Neural-network predictions for real and hypothetical materials (not calculations)

According to ML-HSE06, orthorhombic yttrium cobalt selenide Y2CoSe (Cmcm) has an estimated bandgap of 0.00 eV.

At the ML-r2SCAN level, monoclinic Rb2CuAsO4 (P21/m) shows a formation energy of -1.54 eV/atom.

At the ML-r²SCAN with HSE06 band edges level, the Ti(Mg) defect in rhombohedral magnesium titanium oxide MgTiO3 (R-3) (remark: further charges may be stable) shows a (+/0) charge transition level above the VBM of 4.42 eV.

At the ML-r2SCAN level, the a-SiO2/a-HfO2 interface with In–Sm oxide interlayer (cation ratio 50:50) (remark: a learned potential made the glass; this method failed a lab check; the HfO2 is largely crystalline) shows a Vth shift of -0.321 V.